Crystal & Space group & Functional & Remark & Result \\
\hline
amorphous Ge16Sb13Te71 & - & ML-r2SCAN+D3 & a learned potential made the glass & formation energy per atom 0.1 eV/atom \\
AuP & No. 63 & ML-DFT-r2SCAN & - & intraband plasma frequency 2.8 eV \\